Crystal	Symmetry	System	Functional	Remark	Result
amorphous Hf0.62Mg0.26Ti0.12O1.74	-	-	ML-r2SCAN+rVV10	a learned potential made the glass	Young's modulus 142 GPa
PtGe3	Im-3	neutral point defect V(Ge), Ge-rich	ML-r²SCAN	-	formation energy 1.62 eV